Task: estimate the ML-HSE06 with spin–orbit coupling result for In0.6875Ga0.3125As0.8125P0.1875/AlAs on InP(001) (remark: this method failed a lab check).
Answer: VBM of In₀.₆₈₇₅Ga₀.₃₁₂₅As₀.₈₁₂₅P₀.₁₈₇₅ relative to AlAs 0.3 eV

Task: estimate the ML-HSE06 with spin–orbit coupling result for In₀.₃₇₅Ga₀.₆₂₅As₀.₀₆₂₅Sb₀.₉₃₇₅/InAs, (001) orientation, at the in-plane lattice constant of InAs₀.₉₃₇₅Sb₀.₀₆₂₅ (remark: this method failed a lab check).
Answer: VBM of In₀.₃₇₅Ga₀.₆₂₅As₀.₀₆₂₅Sb₀.₉₃₇₅ relative to InAs 0.7 eV

Task: estimate the ML-HSE06 with spin–orbit coupling result for Si0.0625Ge0.9375/Si0.25Ge0.75 on GaAs(001) (remark: this method failed a lab check).
Answer: VBM of Si₀.₀₆₂₅Ge₀.₉₃₇₅ relative to Si₀.₂₅Ge₀.₇₅ 0.1 eV

Q: What does ML-HSE06 with spin–orbit coupling give for In₀.₉₃₇₅Al₀.₀₆₂₅As₀.₈₇₅Sb₀.₁₂₅/Al₀.₈₇₅Ga₀.₁₂₅Sb, (001) orientation, at the in-plane lattice constant of In₀.₁₂₅Al₀.₈₇₅Sb (remark: this method failed a lab check)?
A: The VBM of In₀.₉₃₇₅Al₀.₀₆₂₅As₀.₈₇₅Sb₀.₁₂₅ relative to Al₀.₈₇₅Ga₀.₁₂₅Sb is -0.1 eV.

Q: What does ML-HSE06 with spin–orbit coupling give for Hg₀.₄₃₇₅Cd₀.₅₆₂₅S/MgS₀.₃₁₂₅Se₀.₄₃₇₅Te₀.₂₅, (001) orientation, at the in-plane lattice constant of InP (remark: this method failed a lab check)?
A: The VBM of Hg₀.₄₃₇₅Cd₀.₅₆₂₅S relative to MgS₀.₃₁₂₅Se₀.₄₃₇₅Te₀.₂₅ is -0.1 eV.

Task: estimate the ML-HSE06 with spin–orbit coupling result for In₀.₆₂₅Al₀.₃₇₅As₀.₅₆₂₅Sb₀.₄₃₇₅/In₀.₁₈₇₅Ga₀.₈₁₂₅Sb, (110) orientation, at the in-plane lattice constant of GaSb (remark: this method failed a lab check).
Answer: VBM of In₀.₆₂₅Al₀.₃₇₅As₀.₅₆₂₅Sb₀.₄₃₇₅ relative to In₀.₁₈₇₅Ga₀.₈₁₂₅Sb -0.5 eV

Task: estimate the ML-HSE06 with spin–orbit coupling result for In₀.₃₁₂₅Ga₀.₆₈₇₅As₀.₆₈₇₅P₀.₃₁₂₅/In₀.₀₆₂₅Al₀.₉₃₇₅As₀.₃₇₅P₀.₆₂₅, (110) orientation, at the in-plane lattice constant of In₀.₂₅Al₀.₇₅P (remark: this method failed a lab check).
Answer: VBM of In₀.₃₁₂₅Ga₀.₆₈₇₅As₀.₆₈₇₅P₀.₃₁₂₅ relative to In₀.₀₆₂₅Al₀.₉₃₇₅As₀.₃₇₅P₀.₆₂₅ 0.9 eV

Task: estimate the ML-HSE06 with spin–orbit coupling result for InAs/Si₀.₁₈₇₅Ge₀.₈₁₂₅, (001) orientation, at the in-plane lattice constant of Si (remark: this method failed a lab check).
Answer: VBM of InAs relative to Si₀.₁₈₇₅Ge₀.₈₁₂₅ 0.0 eV

Task: estimate the ML-HSE06 with spin–orbit coupling result for CdS₀.₄₃₇₅Se₀.₅₆₂₅/In₀.₁₂₅Al₀.₁₂₅Ga₀.₇₅Sb, (001) orientation, at the in-plane lattice constant of GaSb (remark: this method failed a lab check).
Answer: VBM of CdS₀.₄₃₇₅Se₀.₅₆₂₅ relative to In₀.₁₂₅Al₀.₁₂₅Ga₀.₇₅Sb -1.6 eV

Q: What does ML-HSE06 with spin–orbit coupling give for In₀.₁₂₅Ga₀.₈₇₅As/Al₀.₃₁₂₅Ga₀.₆₈₇₅As₀.₆₂₅P₀.₃₇₅, (001) orientation, at the in-plane lattice constant of GaAs (remark: this method failed a lab check)?
A: The VBM of In₀.₁₂₅Ga₀.₈₇₅As relative to Al₀.₃₁₂₅Ga₀.₆₈₇₅As₀.₆₂₅P₀.₃₇₅ is 0.4 eV.

Task: estimate the ML-HSE06 with spin–orbit coupling result for Al₀.₅₆₂₅Ga₀.₄₃₇₅As/GaAs₀.₈₁₂₅Sb₀.₁₈₇₅, (001) orientation, at the in-plane lattice constant of GaAs (remark: this method failed a lab check).
Answer: VBM of Al₀.₅₆₂₅Ga₀.₄₃₇₅As relative to GaAs₀.₈₁₂₅Sb₀.₁₈₇₅ -0.6 eV

Q: What does ML-HSE06 with spin–orbit coupling give for AlAs₀.₃₁₂₅Sb₀.₆₈₇₅/AlAs₀.₆₈₇₅Sb₀.₃₁₂₅, (110) orientation, at the in-plane lattice constant of Ge (remark: this method failed a lab check)?
A: The VBM of AlAs₀.₃₁₂₅Sb₀.₆₈₇₅ relative to AlAs₀.₆₈₇₅Sb₀.₃₁₂₅ is 0.4 eV.

Q: What does ML-HSE06 with spin–orbit coupling give for Zn₀.₅Cd₀.₅S/Al₀.₁₂₅Ga₀.₈₇₅As, (001) orientation, at the in-plane lattice constant of GaAs (remark: this method failed a lab check)?
A: The VBM of Zn₀.₅Cd₀.₅S relative to Al₀.₁₂₅Ga₀.₈₇₅As is -1.4 eV.

Task: estimate the ML-HSE06 with spin–orbit coupling result for Si₀.₀₆₂₅Ge₀.₉₃₇₅/Si₀.₇₈₁₂₅Ge₀.₀₉₃₇₅Sn₀.₁₂₅, (110) orientation, at the in-plane lattice constant of Si (remark: this method failed a lab check).
Answer: VBM of Si₀.₀₆₂₅Ge₀.₉₃₇₅ relative to Si₀.₇₈₁₂₅Ge₀.₀₉₃₇₅Sn₀.₁₂₅ 0.4 eV

Q: What does ML-HSE06 with spin–orbit coupling give for In₀.₈₁₂₅Al₀.₁₂₅Ga₀.₀₆₂₅P/In₀.₁₈₇₅Al₀.₈₁₂₅As, (001) orientation, at the in-plane lattice constant of GaAs₀.₈₁₂₅P₀.₁₈₇₅ (remark: this method failed a lab check)?
A: The VBM of In₀.₈₁₂₅Al₀.₁₂₅Ga₀.₀₆₂₅P relative to In₀.₁₈₇₅Al₀.₈₁₂₅As is -0.1 eV.

Task: estimate the ML-HSE06 with spin–orbit coupling result for In0.75Al0.0625Ga0.1875As/AlAs0.375Sb0.625 on InP(001) (remark: this method failed a lab check).
Answer: VBM of In₀.₇₅Al₀.₀₆₂₅Ga₀.₁₈₇₅As relative to AlAs₀.₃₇₅Sb₀.₆₂₅ -0.1 eV

Q: What does ML-HSE06 with spin–orbit coupling give for In0.3125Ga0.6875As0.75Sb0.25/In0.5Ga0.5As0.8125P0.1875 on InP(110) (remark: this method failed a lab check)?
A: The VBM of In₀.₃₁₂₅Ga₀.₆₈₇₅As₀.₇₅Sb₀.₂₅ relative to In₀.₅Ga₀.₅As₀.₈₁₂₅P₀.₁₈₇₅ is 0.3 eV.

Q: What does ML-HSE06 with spin–orbit coupling give for Al0.625Ga0.375As/In0.6875Ga0.3125As0.6875P0.3125 on InP(001) (remark: this method failed a lab check)?
A: The VBM of Al₀.₆₂₅Ga₀.₃₇₅As relative to In₀.₆₈₇₅Ga₀.₃₁₂₅As₀.₆₈₇₅P₀.₃₁₂₅ is -0.1 eV.

Task: estimate the ML-HSE06 with spin–orbit coupling result for Mg₀.₀₆₂₅Cd₀.₁₂₅Zn₀.₈₁₂₅O/In₀.₃₇₅Al₀.₆₂₅N, (0001) orientation, at the in-plane lattice constant of ZnO (remark: this method failed a lab check).
Answer: VBM of Mg₀.₀₆₂₅Cd₀.₁₂₅Zn₀.₈₁₂₅O relative to In₀.₃₇₅Al₀.₆₂₅N 0.1 eV

Task: estimate the ML-HSE06 with spin–orbit coupling result for In₀.₁₈₇₅Al₀.₁₂₅Ga₀.₆₈₇₅As/Zn₀.₀₆₂₅Mg₀.₉₃₇₅S₀.₆₈₇₅Te₀.₃₁₂₅, (001) orientation, at the in-plane lattice constant of CdS (remark: this method failed a lab check).
Answer: VBM of In₀.₁₈₇₅Al₀.₁₂₅Ga₀.₆₈₇₅As relative to Zn₀.₀₆₂₅Mg₀.₉₃₇₅S₀.₆₈₇₅Te₀.₃₁₂₅ 1.1 eV

Task: estimate the ML-HSE06 with spin–orbit coupling result for Al₀.₅₆₂₅Ga₀.₄₃₇₅As/Al₀.₅Ga₀.₅P, (001) orientation, at the in-plane lattice constant of GaAs₀.₉₃₇₅Sb₀.₀₆₂₅ (remark: this method failed a lab check).
Answer: VBM of Al₀.₅₆₂₅Ga₀.₄₃₇₅As relative to Al₀.₅Ga₀.₅P 0.2 eV

Task: estimate the ML-HSE06 with spin–orbit coupling result for In₀.₇₅Al₀.₂₅As₀.₈₇₅Sb₀.₁₂₅/Al₀.₁₂₅Ga₀.₈₇₅Sb, (110) orientation, at the in-plane lattice constant of InAs (remark: this method failed a lab check).
Answer: VBM of In₀.₇₅Al₀.₂₅As₀.₈₇₅Sb₀.₁₂₅ relative to Al₀.₁₂₅Ga₀.₈₇₅Sb -0.6 eV

Task: estimate the ML-HSE06 with spin–orbit coupling result for In₀.₃₇₅Ga₀.₆₂₅Sb/In₀.₇₅Al₀.₂₅As₀.₇₅Sb₀.₂₅, (110) orientation, at the in-plane lattice constant of GaSb (remark: this method failed a lab check).
Answer: VBM of In₀.₃₇₅Ga₀.₆₂₅Sb relative to In₀.₇₅Al₀.₂₅As₀.₇₅Sb₀.₂₅ 0.7 eV

Task: estimate the ML-HSE06 with spin–orbit coupling result for GaP₀.₃₇₅Sb₀.₆₂₅/In₀.₁₈₇₅Al₀.₁₈₇₅Ga₀.₆₂₅As, (001) orientation, at the in-plane lattice constant of GaAs (remark: this method failed a lab check).
Answer: VBM of GaP₀.₃₇₅Sb₀.₆₂₅ relative to In₀.₁₈₇₅Al₀.₁₈₇₅Ga₀.₆₂₅As 0.7 eV